Estimated by a model fitted to DFT

- BaS3(100) grown on TlBiS2(0001): ML-estimated r2SCAN+rVV10 work of separation 0.46 J/m²